Machine-learning estimates, not calculations

Formula & Functional & Remark & Separation work [J/m^2] \\
\hline
K$_2$Te(111)/Ba$_3$SiO$_5$(110) & ML-r2SCAN+rVV10 & - & 0.72 \\
tetragonal ZrO$_2$(101)/ZnCl$_2$(100) & ML-r2SCAN+rVV10 & - & 0.97 \\
Aea2 Si2CN4(100) on Fm-3m CdO(100) & ML-r2SCAN+rVV10 & - & 1.94 \\
Y$_4$C$_5$(010)/HfSe$_3$(001) & ML-r2SCAN+rVV10 & this method failed a lab check: work of separation & 1.86 \\
I4/mmm WSi2(110) on Pm-3m LaPd3(111) & ML-r2SCAN+rVV10 & - & 2.79 \\
Pm-3m HoHg(110) on Pm-3m VTc(110) & ML-r2SCAN+rVV10 & - & 3.14 \\
IrO$_2$(100)/CoGe(001) & ML-r2SCAN+rVV10 & - & 2.9 \\
DyCl$_3$(001)/InS(100) & ML-r2SCAN+rVV10 & - & 0.28 \\
LaSe(100)/PtGeSe(100) & ML-r2SCAN+rVV10 & this method failed a lab check: work of separation & 2.04 \\
MgPd(111)/PdCoO$_2$(0001) & ML-r2SCAN+rVV10 & - & 3.77 \\
Ho$_2$O$_2$Se(0001)/CdF$_2$(111) & ML-r2SCAN+rVV10 & - & 1.6 \\
VTc(100)/K$_2$SnCl$_6$(100) & ML-r2SCAN+rVV10 & this method failed a lab check: work of separation & 0.73 \\
CdBr$_2$(0001)/Ca$_2$SnO$_4$(101) & ML-r2SCAN+rVV10 & - & 0.32 \\
P63/mmc Mg(10-10) on P63/mmc ScTe(10-10) & ML-r2SCAN+rVV10 & - & 0.51 \\
Nb$_3$Al$_2$C(100)/NbIr(100) & ML-r2SCAN+rVV10 & - & 4.65 \\
Mo$_3$Al$_2$C(100)/Be(10$\bar{1}$0) & ML-r2SCAN+rVV10 & - & 3.64 \\
HfW$_2$(110)/Cr$_2$O$_3$(01$\bar{1}$2) & ML-r2SCAN+rVV10 & this method failed a lab check: work of separation & 3.2 \\
Ni(111)/AgCoO$_2$(10$\bar{1}$0) & ML-r2SCAN+rVV10 & this method failed a lab check: work of separation & 2 \\
TiTe$_2$(0001)/Gd$_2$BiO$_2$(001) & ML-r2SCAN+rVV10 & - & 1.83 \\
SnF$_4$(001)/NaCl(100) & ML-r2SCAN+rVV10 & - & 0.28 \\
Sn(101)/Cu(110) & ML-r2SCAN+rVV10 & - & 2.25 \\
Pm-3m SrZrO3(110) on P63mc AlN(10-10) & ML-r2SCAN+rVV10 & - & 2.15 \\
Ag$_3$PSe$_4$(010)/CsN$_3$(100) & ML-r2SCAN+rVV10 & - & 0.35 \\
ZrRu(100)/ScGe(111) & ML-r2SCAN+rVV10 & - & 3.67 \\